Approximate values from a learned model.

ML-r2SCAN+rVV10 shifted to the HSE06 gap run on P16H24N2NiO14S2 (space group P-1) finished: refractive index at 589 nm = 1.81
ML-r2SCAN+U shifted to the HSE06 gap run on AlBiO3 (space group R3) finished: refractive index at 589 nm = 2.28
ML-r2SCAN shifted to the HSE06 gap run on NH4CoBr3 (space group P-1) finished: refractive index at 589 nm = 1.85
ML-r2SCAN+rVV10 shifted to the HSE06 gap run on C4H17N2O12S3Zn2 (space group Pc) finished: refractive index at 589 nm = 1.63
ML-r2SCAN shifted to the HSE06 gap run on YRbKF5 (space group C2/c) finished: refractive index at 589 nm = 1.39
ML-r2SCAN shifted to the HSE06 gap run on Zn2PbCaO2S2 (space group P3m1) finished: refractive index at 589 nm = 2.44
ML-r2SCAN shifted to the HSE06 gap run on Li2HgSiO4 (space group I-42m) finished: refractive index at 589 nm = 1.93
ML-r2SCAN shifted to the HSE06 gap run on Sr2Sb2TeSO12 (space group C2/m) finished: refractive index at 589 nm = 1.83
ML-r2SCAN shifted to the HSE06 gap run on Bi2Rh2TaSc (space group Pmn2_1) finished: refractive index at 589 nm = 5.71
ML-r2SCAN+rVV10 shifted to the HSE06 gap run on C12H28Cl2ZnN4O10 (space group P-1) finished: refractive index at 589 nm = 1.63
ML-r2SCAN shifted to the HSE06 gap run on Re3K2Se6 (space group C2/c) finished: refractive index at 589 nm = 3.45
ML-r2SCAN shifted to the HSE06 gap run on BeNa2B2O5 (space group C2/c) finished: refractive index at 589 nm = 1.55
ML-r2SCAN shifted to the HSE06 gap run on Na6BOs2C2O6F15 (space group C2/c) finished: refractive index at 589 nm = 1.55
ML-r2SCAN+rVV10 shifted to the HSE06 gap run on AuGaTe (space group P21/c) finished: refractive index at 589 nm = 4.88
ML-r2SCAN+U shifted to the HSE06 gap run on MnWCr2Ba4O12 (space group R-3m) finished: refractive index at 589 nm = 2.38
ML-r2SCAN+U shifted to the HSE06 gap run on ZrSO4 (space group Cmcm) finished: refractive index at 589 nm = 1.92